# Estimates from a network trained on simulations for possibly hypothetical materials (not calculations)

Ag₅GaGe₂Pd₁₃Sr₂ (space group Cm, #8) | ML-DFT-r2SCAN | solar absorptance of an opaque sample: 39.9 %
ordered Nb₀.₂₅Ta₀.₇₅Ba (space group Pm3̄m, #221) | ML-DFT-r2SCAN | solar absorptance of an opaque sample: 45.9 %
Ba3AgZn8 (space group P-3m1) | ML-DFT-r2SCAN | solar absorptance of an opaque sample: 34.9 %
BCa₂MgN (space group P6̄2m, #189) | ML-DFT-r2SCAN | solar absorptance of an opaque sample: 46.2 %
B₂N₃Pt₂Y₃ (space group I4/mmm, #139) | ML-DFT-r2SCAN | solar absorptance of an opaque sample: 58.3 %
Cu₅Hf₃Mg₇ScY (space group Cm, #8) | ML-DFT-r2SCAN | solar absorptance of an opaque sample: 37.2 %
Tc₃Zr₅ (space group P4/mmm, #123) | ML-DFT-r2SCAN | solar absorptance of an opaque sample: 41.7 %
HfTiCu2Fe4 (space group P4mm) | ML-DFT-r2SCAN | solar absorptance of an opaque sample: 41.0 %
CuGaTi (space group P6̄2m, #189) | ML-DFT-r2SCAN | solar absorptance of an opaque sample: 45.4 %
Ag₇Cu₄La₂₄Mg₂₁Pd₁₄ (space group Pmm2, #25) | ML-DFT-r2SCAN | solar absorptance of an opaque sample: 36.8 %
GeScZr (space group P4/nmm, #129) | ML-DFT-r2SCAN | solar absorptance of an opaque sample: 48.8 %
MnPt₂Ta₅ (space group P4̄m2, #115) | ML-DFT-r2SCAN | solar absorptance of an opaque sample: 36.9 %
HoInSi (space group P6̄2m, #189) | ML-DFT-r2SCAN | solar absorptance of an opaque sample: 42.4 %
Au₂LaPt (space group C2/c, #15) | ML-DFT-r2SCAN | solar absorptance of an opaque sample: 47.0 %
ScFe2Hf2 (space group P4/nmm) | ML-DFT-r2SCAN | solar absorptance of an opaque sample: 43.6 %
HS₄Sn₂Sr (space group Cmcm, #63) | ML-r2SCAN+rVV10 | solar absorptance of an opaque sample: 71.2 %
Zr4C2SbP (space group P-6m2) | ML-DFT-r2SCAN | solar absorptance of an opaque sample: 44.9 %
PdRhV₂ (space group P4/mmm, #123) | ML-DFT-r2SCAN | solar absorptance of an opaque sample: 34.7 %
AgRh₃Sr₃Y₃Zn₂ (space group R3m, #160) | ML-DFT-r2SCAN | solar absorptance of an opaque sample: 42.3 %
AcBi₂O₈Ta (space group Cmmm, #65) | ML-DFT-r2SCAN | solar absorptance of an opaque sample: 75.9 %
Ni2AgN (space group Cmcm) | ML-DFT-r2SCAN | solar absorptance of an opaque sample: 45.4 %
Ca₃Si₄ (space group Immm, #71) | ML-DFT-r2SCAN | solar absorptance of an opaque sample: 55.3 %
La3Mn2Si2N3 (space group I4/mmm) | ML-DFT-r2SCAN | solar absorptance of an opaque sample: 62.4 %
Ba₈Ge₁₂InPb₃ (space group Cmmm, #65) | ML-DFT-r2SCAN | solar absorptance of an opaque sample: 52.0 %